Output of a DFT surrogate for materials that may not exist (not first-principles results).

With ML-DFT-r2SCAN, we obtain for Zr2Ag on Si(110), with segregated Ga an interfacial energy of -0.7 J/m².

With ML-DFT-r2SCAN, we obtain for a (0001)-oriented surface of Ca4Ir3 in P31m a WF of 2.6 eV.

With ML-DFT-HSE06, we obtain for Cs2SnNb6Br18 in R-3 a predicted VBM–CBM gap of 1.4 eV.

Calculations on Ba3ZrCd6Te3S8 in P-1 (temperature: 300) with ML-DFT-r2SCAN yield a direction-averaged phonon thermal conductivity of the isotopically pure crystal at room temperature from the Boltzmann transport equation with r2SCAN of 0.7 W m⁻¹ K⁻¹.

With ML-HSE06+SOC, we obtain for the interface of ZnCdSe (Zn fraction 0.25) with In0.5Ga0.5As0.625Sb0.375, strained to InP (001) (remark: this method failed a lab check) a barrier height for holes going from the first layer to the second layer of -1.2 eV.

Calculations on Fr2TcCl6 in C2/m with ML-r2SCAN+rVV10 yield an effective hole mass of 7 m_0.

Calculations on PuTi4AgTe3S5 in Pm with ML-DFT-r2SCAN (remark: without LO-TO splitting) yield a highest Γ-point phonon frequency of 353 cm^-1.

With ML-r2SCAN+rVV10, we obtain for amorphous Ca0.61Al0.26Nb0.13O1.325 (remark: a learned potential made the glass) an energy of formation of -3.2 eV per atom.

With ML-HSE06+SOC, we obtain for the interface of SiGe (Ge fraction 0.4375) with GaAsSb (Sb fraction 0.4375), strained to GaAs (110) (remark: this method failed a lab check) a barrier height for electrons going from the first layer to the second layer of 0.2 eV.

With ML-DFT-r2SCAN, we obtain for amorphous Bi0.59Ge0.14Se0.27 (remark: a learned potential made the glass) a low-frequency dielectric constant of 35.

With ML-DFT-HSE06, we obtain for amorphous aluminum silicon oxynitride (Si/(Al+Si) = 0.46, N/(N+O) = 0.32) (remark: a learned potential made the glass) a predicted energy gap including band tails of 4.4 eV.

Calculations on a (113)-oriented surface of BaSnO3 in Amm2 (from the bulk band edges) with ML-DFT-r2SCAN yield a valence band maximum below the vacuum level of 5.9 eV.

Calculations on Os2OP in P-62m with ML-DFT-r2SCAN yield an unscreened plasma frequency of 4.2 eV.

Calculations on BaCoLaO6 in P1 with ML-r2SCAN+U (remark: without LO-TO splitting) yield a highest Γ-point phonon frequency of 875 cm^-1.

With ML-DFT-HSE06, we obtain for Mg4InSbSe4 in Imm2 a predicted VBM–CBM gap of 1.6 eV.

With ML-DFT-HSE06, we obtain for the V_Cr defect in Na2Cr2SbS6 in C2/m (remark: further charges may be stable) an E(0/1−) - E_VBM of 0.7 eV.

Calculations on the Cr_Mg defect in majindeite (Mg2Mo3O8) with ML-r2SCAN with HSE06 band edges (remark: further charges may be stable) yield an E(1+/0) - E_VBM of 2.2 eV.

With ML-r2SCAN+rVV10, we obtain for amorphous phosphorus silicon zirconium oxynitride (Si/(P+Si+Zr) = 0.23, Zr/(P+Si+Zr) = 0.1, N/(N+O) = 0.4) (remark: a learned potential made the glass) a mass density of 3.0 g/cm^3.

With ML-r2SCAN+rVV10, without spin-orbit coupling, over all directions, we obtain for K2CdSiSeS3 in Cm a CBM effective mass of 0.3 m_0.

Calculations on the H_i defect in ordered BeTe0.5Se0.5 in I-42d with an ML model of the study of a defect (r2SCAN, against HSE06's band edges) (remark: further charges may be stable) yield a defect formation energy for a midgap Fermi level, minimized over the allowed atomic chemical potentials of 2.1 eV.

With ML-r2SCAN+rVV10, we obtain for SiSnGe2Sb5 in Pm a ΔH_f of 0.1 eV per atom.

Calculations on SrGeOSe2 in P212121 with ML-DFT-r2SCAN (remark: without LO-TO splitting) yield a highest Γ-point phonon frequency of 805 cm^-1.

With ML-DFT-r2SCAN, we obtain for Ba2ReF8 in C2/m an incompressibility of 46 GPa.

Calculations on SrYThO6 in P-31c with ML-DFT-r2SCAN yield a CBM effective mass of 6 m_0.